Estimated by a model fitted to DFT

CoAl (110) deposited on MoO2 (010) by surrogate r²SCAN+rVV10 (remark: this method has passed no lab check, and failed one on pairs that react) → interface separation energy 1.84 J m-2
I4/mmm Mn2Au(103) on Fm-3m Au(100) by surrogate r²SCAN+rVV10 → work of separation per unit area 2.73 J m-2
P-3m1 TiS2(0001) on C2/c GdNbO4(010) by surrogate r²SCAN+rVV10 → work of separation per unit area 0.23 J m-2
Fdd2 Y3Ge5(010) on P63mc AlN(11-20) by surrogate r²SCAN+rVV10 (remark: this method failed a lab check: work of separation) → work of separation per unit area 1.44 J m-2
YNi2 (100) grown on SrSe (100) by surrogate r²SCAN+rVV10 (remark: this method failed a lab check: work of separation) → work of separation per unit area 1.01 J m-2
Co2FeAl (100) grown on ZrS (001) by surrogate r²SCAN+rVV10 → work of separation per unit area 2.08 J m-2
HfB2 (10-11) grown on CuInSe2 (101) by surrogate r²SCAN+rVV10 (remark: this method failed a lab check: work of separation) → work of separation per unit area 1.64 J m-2
Na (110) deposited on Li2CO3 (001) by surrogate r²SCAN+rVV10 (remark: this method failed a lab check: a work of adhesion's change between two substrates) → interface separation energy 0.44 J m-2
P63/mmc AlTi4N3(0001) on Pnnm RuAs2(101) by surrogate r²SCAN+rVV10 (remark: this method failed a lab check: work of separation) → work of separation per unit area 4.34 J m-2
Zn (0001) deposited on SrF2 (110) by surrogate r²SCAN+rVV10 (remark: this method failed a lab check: a work of adhesion's change between two substrates) → interface separation energy 0.37 J m-2
Fm-3m CdF2(111) on P3121 GaPO4(0001) by surrogate r²SCAN+rVV10 → work of separation per unit area 0.91 J m-2
P-3m1 Tm2O2S(0001) on I41/amd YVO4(100) by surrogate r²SCAN+rVV10 → work of separation per unit area 0.94 J m-2